ML-r²SCAN+rVV10 gives AsN3 [R3m] an estimated VBM–CBM gap of 2.32 eV. ML-r²SCAN with HSE06 band edges predicts that Mg replacing Ga in AGGS [I-4] (at the allowed chemical potentials that minimize its formation energy) (remark: further charges may be stable) has a defect formation energy with EF halfway between the VBM and CBM of 0.30 eV. ML-HSEsol predicts that Cu3ScZrMg11S16 [P2_1/c] (remark: without LO-TO splitting) has a top zone-centre optical mode of 408 cm^-1. ML-HSE06 predicts that Ni3GaBe2O8 [R-3] has an estimated VBM–CBM gap of 1.84 eV. ML-r²SCAN gives FeTh2NiCu2Al3 [Amm2] a rigidity modulus of 48.8 GPa. ML-r²SCAN predicts that Sr2CaP2Pd2O12 [P-31m] has a K0 of 117 GPa. ML-r²SCAN gives Y4Sr3O9 [R32] an average electron effective mass of 0.58 mₑ. ML-r²SCAN and r²SCAN+rVV10 predicts that HgC4P2H4Cl2 [C2/m] has a static relative permittivity of 6.25. ML-HSE06 + SOC gives the junction between InP and In0.25Al0.125Ga0.625As, strained to AlP0.6875Sb0.3125 (001) (remark: this method failed a lab check) a CBO (second layer relative to the first layer) of 0.03 eV. ML-r²SCAN+rVV10 predicts that glassy 77Ta2O5-15Ga2O3-8Al2O3 (mol%) (remark: a learned potential made the glass) has an energy of formation ΔEf of -2.92 eV atom⁻¹. ML-r²SCAN predicts that Cu3Nb2Ta2ScHf [P4/mmm] has an electrical resistivity at 300 K of 38.8 micro-ohm cm. ML-PBEsol gives AlTaMg2B8 [P6/mmm] an estimated VBM–CBM gap of 0.00 eV. ML-r²SCAN gives FrNiNbO2 [P-1] an estimated VBM–CBM gap of 0.00 eV. ML-r²SCAN+rVV10 predicts that glassy Ge40P30Te30 (remark: a learned potential made the glass) has an energy of formation ΔEf of 0.12 eV atom⁻¹. ML-r²SCAN+rVV10 gives the Sr2CoO2Br2 bilayer (remark: this method failed a lab check) a work of separation of 0.334 J m-2. ML-r²SCAN+rVV10 with HSE06 band edges gives Pnma NdGaO3(001) on Imma MgB7(010) (remark: 4f levels left out) a VBO (film relative to the substrate) of -3.43 eV. ML-r²SCAN+rVV10 predicts that ML Bi2Te3 in contact with Ir(111) has an unrelaxed separation energy per unit area of 1.63 J m-2. ML-r²SCAN+rVV10 gives the Sb(0001)–rock salt-type MgO(110) interface (remark: this method failed a lab check) a work of separation of 0.56 J m-2. ML-r²SCAN+rVV10 predicts that AlSc3Tm21B7O48 [C2] has a K0 of 171 GPa. ML-r²SCAN gives PtRb2O2 [I4/mmm] an E_form of -1.13 eV atom⁻¹. ML-r²SCAN with HSE06's shift predicts that amorphous S18Te82 (remark: a learned potential made the glass; this method failed a lab check) has an estimated optical band gap (Tauc) of 0.52 eV. ML-r²SCAN with HSE06 band edges gives K replacing B in zinc orthoborate [R-3c] (at the allowed chemical potentials that minimize its formation energy) (remark: further charges may be stable) a defect formation energy with EF halfway between the VBM and CBM of 4.45 eV. ML-r²SCAN+U predicts that MoHfO4 [I4_1/amd] has a rigidity modulus of 142 GPa. ML-r²SCAN gives potassium hexafluorohafnate [C2/c] an average electron effective mass of 8.8 mₑ. ML-r²SCAN gives Au2Ga on BAs(110) a γ_int of 0.93 J m-2. ML-HSE06 + SOC predicts that ZnSe/GaAs0.875P0.125 on GaAs(001) (remark: this method failed a lab check) has a CBO (second layer relative to the first layer) of -0.04 eV. ML-HSE06 + SOC predicts that the junction between In0.625Ga0.375As0.875P0.125 and AlAs, strained to InP (001) (remark: this method failed a lab check) has a VBO (first layer relative to the second layer) of 0.36 eV. ML-r²SCAN+rVV10 gives the (1 0 0) surface of PrK2AsS4 [P2/c] (remark: 4f levels left out) an ionisation energy of 4.44 eV. ML-r²SCAN+rVV10 with HSE06 band edges gives the Ce(001)–calcite-type MgCO3(10−14) interface an n-type Schottky barrier of 1.59 eV. ML-r²SCAN gives MgInP16Os6 [P6_3/mmc] a plasma energy ħω_p (r2SCAN) of 1.96 eV. ML-r²SCAN predicts that Sn3Zn3Sb6O16 [Pccm] has an average electron effective mass of 0.86 mₑ. ML-PBE0 gives Sr7Pb(O2)8 [I4mm] an estimated VBM–CBM gap of 4.01 eV.